Estimated by a model fitted to DFT

estimated HSE run on hexagonal La2O3 (P-3m1, #164), N–Fe complex (N_{O}–Fe_{i}) finished: binding energy for (N_{O}–Fe_{i})^+7 from N_{O}^+4 + Fe_{i}^+3 (positive = bound) = -1.13 eV
estimated HSE run on alpha-Al2O3, Fe–Mo complex (Fe_{Al}–Mo_{Al}) (remark: shallow levels aren't counted) finished: (−1/−2) thermodynamic transition level above the valence band edge = 6.57 eV
ML-predicted HSE run on alpha-quartz GeO2 (P3121, #152), P–W complex (P_{O}–W_{Ge}) (remark: shallow levels aren't counted) finished: (+3/+2) thermodynamic transition level above the valence band edge = 1.2 eV
surrogate r²SCAN run on ZnO (P63mc), B migration by the interstitial mechanism, wurtzite, charge -1 finished: migration barrier = 1.29 eV
estimated HSE run on monoclinic ZrO2 (P21/c, #14), Ca–N complex (Ca_{Zr}–N_{i}) finished: binding energy for (Ca_{Zr}–N_{i})^+1 from Ca_{Zr}^-2 + N_{i}^+3 (positive = bound) = 2.08 eV
ML-HSE run on diamond cubic Si (Fd-3m), interstitial Li next to interstitial Na finished: binding energy for EF = Ev + Eg/2 (positive = bound) = -0.33 eV
ML-r²SCAN run on 4H-SiC, migration of the O_{C}–V_{C} pair, q=-2 finished: migration barrier = 3.82 eV
ML-HSE run on rutile SnO2 (P42/mnm), N on O's site next to interstitial Be finished: binding energy for (N_{O}–Be_{i})^+7 from N_{O}^+5 + Be_{i}^+2 (positive = bound) = -2.36 eV
ML-predicted HSE run on h-BN (P63/mmc), As on B's site next to Si on B's site finished: binding energy for (As_{B}–Si_{B})^+2 from As_{B}^+1 + Si_{B}^+1 (positive = bound) = -0.68 eV
ML-predicted HSE run on hexagonal GaN, Re–vacancy complex (Re_{Ga}–V_{Ga}) finished: binding energy for (Re_{Ga}–V_{Ga})^+3 from Re_{Ga}^+3 + V_{Ga}^0 (positive = bound) = 0.92 eV
ML-estimated r²SCAN run on rutile TiO2, interstitial In diffusion, q=+1 finished: migration barrier = 1.22 eV
ML-estimated HSE run on β-Si3N4 (P63/m, #176), Zn–Na complex (Zn_{Si}–Na_{i}) finished: binding energy for (Zn_{Si}–Na_{i})^+1 from Zn_{Si}^0 + Na_{i}^+1 (positive = bound) = 0.46 eV
ML-HSE run on monoclinic HfO2, C–F complex (C_{Hf}–F_{i}) (remark: shallow levels aren't counted) finished: (+2/+1) thermodynamic transition level above the valence band edge = 0.37 eV
estimated HSE run on zinc-blende ZnSe, migration of the Re_{Zn}–V_{Zn} pair, q=-2 finished: migration barrier = 1.78 eV
ML-estimated HSE run on 2H-MoS2 (P63/mmc), N on S's site next to interstitial Mn finished: binding energy for (N_{S}–Mn_{i})^+1 from N_{S}^-1 + Mn_{i}^+2 (positive = bound) = 1.53 eV
estimated HSE run on tetragonal SrTiO3 (I4/mcm), Si on Sr's site next to a vacancy of Ti finished: binding energy for neutral defects (positive = bound) = 3.95 eV